tetragonal Ga₂GeMgN₄ [I4̄2m], Ga_Ge, in the growth that favours it most by ML-r2SCAN with HSE06 band edges (remark: further charges may be stable) -> formation energy with Fermi level in mid gap 1.02 eV
orthorhombic AgRb₂S₄Sb [Fddd] by ML-DFT (r2SCAN) -> electronic permittivity by r2SCAN 4.18